| Formula | Theory | Remark | Unrelaxed work of separation [J/m²] |
|---|---|---|---|
| W3Cu deposited on a-ZrO2 | ML-DFT (r2SCAN) | a learned potential made the glass | 2.52 |